Within ML-r2SCAN+rVV10, monoclinic KTlCdBr4 (P2_1/m) is found to have an electron effective mass of 0.77 electron masses.
C substituting for N (C_N) in orthorhombic ZnGeN2 (Pna2_1) was studied in ML-r2SCAN with HSE06 band edges (remark: further charges may be stable), where its transition level above valence band (0/-1) equals 1.46 eV.
Within ML-DFT-HSE06, a vacancy on the vanadium sublattice (v_V) in monoclinic V2CdSiSSe3 (Cm) (remark: further charges may be stable) is found to have a transition level above valence band (0/-1) of 0.67 eV.
a-Ga18Si43Se39 (at.%) was studied in an ML model of a learned potential, where its density equals 3.89 g/cm³.
The (110) facet of orthorhombic BaCdGeTe4 (Ama2) was studied in ML-DFT-r2SCAN, where its ionization energy equals 5.54 eV.
triclinic Rb3CoGeW2Br6O18 (P1) was studied in ML-r2SCAN+U (remark: without LO-TO splitting), where its highest zone-center phonon equals 937 cm⁻¹.
Within ML-DFT-HSE06, SrBiAlTiO6 (R3m) is found to have a predicted band gap of 4.15 eV.
Within ML-DFT-PBEsol, the (100) surface of Tm3Fe2As5S2 (Pmma) is found to have a work function of 4.45 eV.
Within ML-HSE06 + SOC, GaAs/Al0.5625Ga0.4375As on GaP0.875Sb0.125(001) (remark: this method failed a lab check) is found to have an electron barrier from the first layer into the second of -0.03 eV.
Within an ML model of the study of adsorption in HSE06+D4 (starting from r2SCAN's structures), the (31-1) surface of Cs2Mo5O16 (C2/c) is found to have an adsorption energy of S by HSE06+D4 of 1.07 eV.
Within ML-DFT-r2SCAN, hexagonal Sc3Mg2Si3 (P6_3/mcm) is found to have a plasma frequency of 2.08 eV.
The (001) surface of BaRb2O2 (I41/amd) (from the bulk band edges) was studied in ML-DFT-HSE06, where its ionization energy equals 2.40 eV.
Within ML-r2SCAN+rVV10, the Au (001)–AlPO4 (10−12) interface (remark: this method failed a lab check) is found to have a work of separation of 0.43 J/m².
Within ML-r2SCAN+rVV10 with HSE06 band edges, single-layer GeS in contact with Au (110) (remark: this method failed a lab check) is found to have an electron barrier of 1.02 eV.
the ZnMgTe (43.75% Zn)–InAlSb (12.5% In) heterointerface, (001) orientation, at the in-plane lattice constant of GaSb was studied in ML-HSE06 + SOC (remark: this method failed a lab check), where its hole barrier from the first layer into the second equals -0.89 eV.
Within ML-DFT-HSE06, SrNd2PtO5 (P4/mbm) (remark: 4f levels left out) is found to have a predicted band gap of 3.87 eV.